Surrogate-model predictions

{"compound": "cubic ScB12(110)/rhombohedral LaAlO3(11-20)", "method": "ML-r2SCAN+rVV10", "remark": "this method failed a lab check: work of separation", "work of separation (WoS) [J m-2]": 2.5}
{"compound": "tetragonal TiGa3(112)/cubic Co(110)", "method": "ML-r2SCAN+rVV10", "work of separation (WoS) [J m-2]": 4.1}
{"compound": "cubic FeS2(100)/orthorhombic BiGaO3(001)", "method": "ML-r2SCAN+rVV10", "work of separation (WoS) [J m-2]": 1.1}
{"compound": "cubic Mo3Ga(110)/rhombohedral CsICl2(01-12)", "method": "ML-r2SCAN+rVV10", "remark": "this method failed a lab check: work of separation", "work of separation (WoS) [J m-2]": 2.4}
{"compound": "cubic ScNi2(111)/trigonal Tm2O2S(0001)", "method": "ML-r2SCAN+rVV10", "remark": "this method failed a lab check: work of separation", "work of separation (WoS) [J m-2]": 2.3}
{"compound": "Fm-3m Pt(100) on P-4m2 InGaSb2(100) [zincblende (110)]", "method": "ML-r2SCAN+rVV10", "remark": "this method failed a lab check: work of separation", "work of separation (WoS) [J m-2]": 3.3}
{"compound": "Au(001) on LaInO3(010) (orthorhombic perovskite structure)", "method": "ML-r2SCAN+rVV10", "remark": "this method failed a lab check: a work of adhesion's change between two substrates", "interfacial cleavage energy [J m-2]": 1.6}
{"compound": "Sr(111) on top of Ta2O5(100)", "method": "ML-r2SCAN+rVV10", "remark": "this method failed a lab check: a work of adhesion's change between two substrates", "interfacial cleavage energy [J m-2]": 1.3}
{"compound": "cubic HfIr3(111)/hexagonal Hf3Al3C5(0001)", "method": "ML-r2SCAN+rVV10", "work of separation (WoS) [J m-2]": 4.4}
{"compound": "Sc(0001) on top of NbC(001)", "method": "ML-r2SCAN+rVV10", "remark": "this method has passed no lab check, and failed one on pairs that react", "interfacial cleavage energy [J m-2]": 3.2}
{"compound": "Pm-3n Nb3Au(100) on Pm-3n Nb3Ge(110)", "method": "ML-r2SCAN+rVV10", "work of separation (WoS) [J m-2]": 4.7}
{"compound": "hexagonal MgB2(10-11)/hexagonal LaGa2(10-12)", "method": "ML-r2SCAN+rVV10", "work of separation (WoS) [J m-2]": 1.8}
{"compound": "Pnma IrGe(011) on P63/mmc Tm(0001)", "method": "ML-r2SCAN+rVV10", "work of separation (WoS) [J m-2]": 4.1}
{"compound": "cubic TbMg(100)/tetragonal Cu2ZnGeS4(110)", "method": "ML-r2SCAN+rVV10", "remark": "this method failed a lab check: work of separation", "work of separation (WoS) [J m-2]": 3.3}
{"compound": "monoclinic LiTa3O8(110)/SiO2(001) [P4_12_12]", "method": "ML-r2SCAN+rVV10", "work of separation (WoS) [J m-2]": 1.9}
{"compound": "cubic LaPd3(100)/cubic BaZrO3(100)", "method": "ML-r2SCAN+rVV10", "remark": "this method failed a lab check: work of separation", "work of separation (WoS) [J m-2]": 2.3}
{"compound": "hexagonal NbAu2(10-11)/orthorhombic BaI2(100)", "method": "ML-r2SCAN+rVV10", "remark": "this method failed a lab check: work of separation", "work of separation (WoS) [J m-2]": 0.8}
{"compound": "hexagonal WN(0001)/hexagonal Be(10-11)", "method": "ML-r2SCAN+rVV10", "work of separation (WoS) [J m-2]": 5.5}
{"compound": "cubic Pd3Sn(110)/rhombohedral SmSI(0001)", "method": "ML-r2SCAN+rVV10", "remark": "this method failed a lab check: work of separation", "work of separation (WoS) [J m-2]": 0.7}
{"compound": "cubic SrPd2(100)/orthorhombic AlInN2(100) [wurtzite (11-20)]", "method": "ML-r2SCAN+rVV10", "remark": "this method failed a lab check: work of separation", "work of separation (WoS) [J m-2]": 2.2}
{"compound": "P21/c TaON(100) on R-3 ZnPtF6(01-12)", "method": "ML-r2SCAN+rVV10", "work of separation (WoS) [J m-2]": 1.4}
{"compound": "Fm-3m InTe(100) on C2/m SrBi2O4(100)", "method": "ML-r2SCAN+rVV10", "remark": "this method failed a lab check: work of separation", "work of separation (WoS) [J m-2]": 0.3}
{"compound": "tetragonal Ta2Se(001)/tetragonal V3S(110)", "method": "ML-r2SCAN+rVV10", "work of separation (WoS) [J m-2]": 1.3}
{"compound": "orthorhombic ZrTe5(010)/tetragonal AgAuF4(112)", "method": "ML-r2SCAN+rVV10", "remark": "this method failed a lab check: work of separation", "work of separation (WoS) [J m-2]": 0.5}
{"compound": "orthorhombic Zr3AlN(001)/cubic YNi2(111)", "method": "ML-r2SCAN+rVV10", "work of separation (WoS) [J m-2]": 2.9}
{"compound": "trigonal PtSe2(0001)/orthorhombic CuTe(001)", "method": "ML-r2SCAN+rVV10", "work of separation (WoS) [J m-2]": 0.4}
{"compound": "cubic InTe(111)/GaSe(0001) [P6_3/mmc]", "method": "ML-r2SCAN+rVV10", "remark": "this method failed a lab check: work of separation", "work of separation (WoS) [J m-2]": 0.2}
{"compound": "Pm-3m HfIr3(100) on Fd-3m LaPt2(100)", "method": "ML-r2SCAN+rVV10", "work of separation (WoS) [J m-2]": 4.2}
{"compound": "tetragonal TiAlN2(001) [rock salt (100)]/rhombohedral MoB2(10-11)", "method": "ML-r2SCAN+rVV10", "work of separation (WoS) [J m-2]": 3.2}
{"compound": "cubic Pd(100)/tetragonal Ir3Si(101)", "method": "ML-r2SCAN+rVV10", "work of separation (WoS) [J m-2]": 4.2}
{"compound": "cubic Ir(100)/orthorhombic CrB4(101)", "method": "ML-r2SCAN+rVV10", "work of separation (WoS) [J m-2]": 5.1}
{"compound": "monoclinic MoO2(100)/tetragonal V3B2(100)", "method": "ML-r2SCAN+rVV10", "work of separation (WoS) [J m-2]": 3.1}